Machine-learning estimates for possibly hypothetical materials

compound  symmetry  system  theory  remark  result
Ga4SiP2S  P-4  -  ML-DFT-HSE06  -  predicted electronic band gap 1.96 eV
Rb2KH3  Immm  -  ML-r²SCAN and r²SCAN+rVV10  -  electronic dielectric constant 2.58
Sr4La2NiO9  Pnnm  -  ML-DFT-r2SCAN  -  shear modulus G 52 GPa
rock salt-type TaC(001) covered by Pt₃Sn(111)  -  -  ML-r²SCAN+rVV10  this method failed a lab check  work of interfacial separation per unit area 2.55 J/m²
amorphous SiO2/HfO2 with an oxide layer of 75% Gd and 25% Li  -  -  ML-DFT-r2SCAN  a learned potential made the glass; this method failed a lab check; the HfO2 is largely crystalline  threshold voltage shift -0.616 V
ScGe₃  Pm3̄m  germanium vacancy (v_Ge) diffusion, path: the easiest  ML-r²SCAN on a learned potential's paths  -  activation energy for migration 0.29 eV
(112̄1)-oriented Al₂PtTi₆ surface  P6̄2m  -  an ML model of the study of adsorption in HSE06 (starting from r²SCAN+rVV10's structures)  -  energy of adsorption of CO from the Heyd–Scuseria–Ernzerhof (HSE06) functional -3.31 eV
Bi₂Au₃K₂Cs  R3̄m  -  ML-r²SCAN+rVV10  -  effective mass of electrons 0.220 m₀